Every entry in this file is a machine-learned estimate of what the listed functional would return, not a calculated or measured result. Some random noise has been added.

Q: What is the ML-predicted HSE06 pair stabilization energy (energy saved by combining two neutral defects into a neutral complex) for 3C-SiC containing Co substituting for Si and interstitial vanadium as nearest neighbours? A: 3.5 eV.
Note on the H_i defect at the Ca5Ge3/Ge(001) interface (remark: an idealized interface): solute segregation energy (energy with the dopant at its preferred interface site less that with it in the semiconductor) with ML-predicted r2SCAN is about -1.16 eV.
When LiTaO3(10-10) (lithium niobate structure) covered first with 3/4 ML of Ti and then with V(110) (remark: not checked against measurements) is treated with ML-predicted r2SCAN, the relaxed separation work is 2.4 J/m2.
The interfacial work of separation obtained with ML-predicted r2SCAN for the Na(110)/ZrO2(210) (polar orthorhombic hafnia structure) interface after the addition of F at 6.9 atoms per nm² (remark: not checked against measurements) is 1.4 J/m².
At the ML-predicted r2SCAN level, the interfacial work of separation (both surfaces relaxed, impurity retained by the one that binds it more strongly) for the Cd(0001)/Al2O3(100) (β-gallia structure) interface with 4.1e14 atoms/cm² of O (remark: not checked against measurements) is 0.7 J/m².
The work of separation (relaxed separated slabs minus the joined interface, per unit area, with the impurity on its preferred side) for GaN(10-10) (wurtzite structure) covered first with 7.6 atoms of H per square nanometre and then with Bi(0001) (remark: this method failed its lab check), according to ML-predicted r2SCAN+rVV10, is 0.43 J/m².
Our ML-predicted r2SCAN estimate of the work of separation for a film of Bi(0001) on fluorite-type ThO2(111) with a sheet density of 5.8e14 O atoms per cm² at the interface (remark: not checked against measurements) is 0.7 J/m².
Note on P substituting for S and one Ga atom in place of a host Zn atom in adjacent positions in the zinc-blende ZnS lattice: binding energy (cost of moving the two defects far apart, all species neutral) with ML-predicted HSE06 is about 3.6 eV.
ML-predicted HSE06 predicts the pairwise binding energy for substitutional Sr on the Zn site directly beside one Mo atom in place of a host Zn atom in ZnSe (remark: all defects neutral) to be 0.7 eV.
The ML-predicted HSE06 result for the total binding energy (energy released on assembling the neutral cluster from isolated neutral defects) of a single Mg2GeV defect in Si is 5.33 eV.
The association energy (energy released on pairing, with all species neutral) that ML-predicted HSE06 assigns to the 1NN complex of Se at a site normally held by C with Bi at a site normally held by C in SiC (P63mc) is -0.2 eV.
Method: ML-predicted r2SCAN; property: interfacial dopant segregation energy; structure: the ScZn/Si(001) interface with Pd at an interstitial site (remark: an idealized interface); value: about -2.60 eV.
In ML-predicted HSE06, the total vacancy-dopant binding energy associated with a vacancy with one Se and three Te on neighbouring lattice sites in Si (remark: all defects neutral) is 10.75 eV.
We report the ML-predicted HSE06 binding energy (energy released when two neutral defects form a neutral pair) for a pair of adjacent defects in 4H-SiC comprising the Cl-on-C substitution and one Cr atom in place of a host Si atom as 3.35 eV.
